Neural-network predictions for materials that may not exist:

At the ML-r2SCAN+rVV10 on a learned potential's paths level, interstitial Sb (Sb_{i}) diffusion in Cs1 Hg1 Sb1 (Pbca) (path: the easiest) shows a migration energy of 0.3 eV.
At the ML-r2SCAN on a learned potential's paths level, Pd vacancy hopping in Ir3 Pd6 S2 Se4 (P-3m1) (path: the easiest) shows a migration energy of 1.2 eV.
At the ML-r2SCAN on a learned potential's paths level, N vacancy hopping in N4 Nb3 Zr1 (I4/mmm) (path: the easiest) shows a migration energy of 2.1 eV.
At the ML-r2SCAN on a learned potential's paths level, Cu migration by the interstitial mechanism in CeCuO2 (R-3m) (charge: 1, path: the easiest) shows a migration energy of 0.4 eV.